Surrogate-model predictions

Calculations on a complex of a Sc_Hf substitution and a beryllium interstitial in monoclinic HfO2 with ML-HSE06 (remark: shallow levels aren't counted) yield a transition level above valence band (+1/-1) of 4.66 eV.